Estimated by a model fitted to DFT

## 4H-silicon carbide, (N_Si–Br_C) defect complex
ML-HSE06 results
complex binding energy for Br_C^+1 + N_Si^+1 ⇌ (Br_C-N_Si)^+2 (positive if bound): 3.08 eV

## monoclinic hafnia, (W_Hf–O_Hf) defect complex
ML-HSE06 results
complex binding energy for O_Hf^-4 + W_Hf^0 ⇌ (O_Hf-W_Hf)^-4 (positive if bound): 0.9 eV

## bixbyite indium(III) oxide [Ia-3], (O_i–Se_O) defect complex
ML-HSE06 results
complex binding energy for Se_O^+2 + O_i^0 ⇌ (Se_O-O_i)^+2 (positive if bound): 1.59 eV

## theta-aluminum oxide, (C_i–Cl_O) defect complex
ML-HSE06 results
complex binding energy for n-type limit, EF = Ec (positive if bound): 1.49 eV

## silicon, (Mn_i–Fe_i) defect complex
ML-estimated HSE06 results
complex binding energy for p-type limit, EF = Ev (positive if bound): -0.17 eV

## β-silicon nitride, (Sn_Si–P_Si) defect complex
ML-estimated HSE06 results
complex binding energy for EF = Ev + Eg/2 (positive if bound): 0.14 eV

## anatase TiO2 [I41/amd], Li on Ti's site next to Ti on O's site
estimated HSE06 results
complex binding energy for Li_Ti^-3 + Ti_O^+4 ⇌ (Li_Ti-Ti_O)^+1 (positive if bound): 2.54 eV

## alpha-quartz silica [P3221], (Y_Si–N_O) defect complex
ML-estimated HSE06 results
complex binding energy for N_O^-1 + Y_Si^-1 ⇌ (N_O-Y_Si)^-2 (positive if bound): -1.51 eV

## cubic yttria, (Li_i–C_Y) defect complex
ML-predicted HSE06 results
complex binding energy for C_Y^+2 + Li_i^+1 ⇌ (C_Y-Li_i)^+3 (positive if bound): 0.38 eV

## monoclinic gallium(III) oxide, (Mg_Ga–Ca_Ga) defect complex
surrogate HSE06 results
complex binding energy for Ca_Ga^+1 + Mg_Ga^0 ⇌ (Ca_Ga-Mg_Ga)^+1 (positive if bound): 0.72 eV

## copper(I) oxide [Pn-3m], (N_O–Ba_Cu) defect complex
ML-predicted HSE06 results
complex binding energy for Ba_Cu^+1 + N_O^0 ⇌ (Ba_Cu-N_O)^+1 (positive if bound): 0.16 eV

## HfSiO4 [I41/amd], C on Si's site next to S on O's site
surrogate HSE06 results
complex binding energy for C_Si^-2 + S_O^0 ⇌ (C_Si-S_O)^-2 (positive if bound): 1.46 eV

## monoclinic zirconium dioxide, (Y_Zr–Cu_Zr) defect complex
ML-HSE06 results
complex binding energy for Cu_Zr^-2 + Y_Zr^-1 ⇌ (Cu_Zr-Y_Zr)^-3 (positive if bound): -0.09 eV

## HZO [Pc], (Si_Zr–Fe_Zr) defect complex, alloy in an ordered configuration
surrogate HSE06 results
complex binding energy for n-type limit, EF = Ec (positive if bound): -0.55 eV

## MgO [Fm-3m], Na on Mg's site next to interstitial C
ML-HSE06 results
complex binding energy for p-type limit, EF = Ev (positive if bound): 1.97 eV

## aluminum nitride, (O_i–Si_Al) defect complex
ML-estimated HSE06 results
complex binding energy for neutral defects (positive if bound): 2.61 eV